## triclinic Pr4Gd6Ti6Si4O35 (No. 2)
ML-r²SCAN results
direction-averaged phonon thermal conductivity of the isotopically pure crystal at room temperature from the Boltzmann transport equation with r2SCAN: 2.22 W/m-K

## rhombohedral Mg12NiGe2IrPb (No. 160)
ML-PBEsol + SOC results
room-temperature resistivity: 39.1 micro-ohm cm